Properties predicted by machine learning for materials that may not exist.

La3Sb (I-4), (112) surface by ML-r2SCAN -> E_vac − E_F 2.9 eV
Zr3CoC (Cmcm), (023) surface by ML-r2SCAN -> E_vac − E_F 3.7 eV